Predictions of a model fitted to DFT for materials that may not exist (not simulated directly):

Within ML-HSE06, Cl6K2RhTl in R-3 is found to have an estimated VBM–CBM gap of 2.77 eV. The (012) surface of AuBaGe3Y in Fmmm was studied in ML-r2SCAN, where its surface energy σ equals 0.71 J m-2. Within ML-r²SCAN+rVV10, amorphous AlSiOxNy (Al:Si = 53:47, O:N = 94:6) (remark: a learned potential made the glass) is found to have a Young's modulus E of 110 GPa. a ScCu contact on AlGaN2(000-1) was studied in ML-r²SCAN with HSE06 band edges (remark: this method failed a lab check), where its electron barrier height equals 1.20 eV. The (110) surface of GeRu2O6 in P42/mnm was studied in ML-r2SCAN, where its valence band maximum below the vacuum level equals 6.19 eV. an a-Hf0.8Sc0.2O1.38N0.35/SiGe gate stack was studied in ML-r²SCAN with hybrid band edges (remark: a learned potential made the glass; this method failed a lab check), where its conduction band offset Ec(Hf0.8Sc0.2O1.38N0.35) − Ec(SiGe) equals 1.62 eV. AlHgScTe4 in I-4 was studied in ML-HSE06, where its ε∞ equals 7.70. cubic CsHgF3(100)/pyrite-type RuTe2(100) was studied in ML-r²SCAN+rVV10 (remark: this method failed a lab check), where its interfacial work of separation equals 1.10 J m-2. BiF7K2Sn in Pnma was studied in ML-r2SCAN, where its electron band mass equals 1.53 m_0. Ba3C3CoN3 in P6_3/m was studied in ML-r2SCAN (remark: without LO-TO splitting), where its maximum zone-center phonon frequency (no LO-TO splitting) equals 1756 1/cm. CSe4Ta5 in Pc was studied in ML-HSE06, where its estimated VBM–CBM gap equals 0.00 eV. Within ML-r2SCAN, the (100) surface of BaRhGa in P213 is found to have an E_vac − EF of 2.76 eV. Within an ML model of the study of adsorption in HSE06+D4 (starting from r²SCAN's structures), the (010) surface of C6HfNb5 in F222 is found to have a HSE06+D4 adsorption energy of oxygen of 0.08 eV. Within ML-HSE06, Cu7PdS8 in P-4 is found to have an estimated VBM–CBM gap of 0.00 eV. NbO6Sr2Y in P2_1/c was studied in ML-GW (G₀W₀@r²SCAN), where its estimated VBM–CBM gap equals 5.42 eV. Within ML-r²SCAN+rVV10, the ZrTiS4 homobilayer (remark: this method failed a lab check) is found to have a work of adhesion of 0.296 J m-2.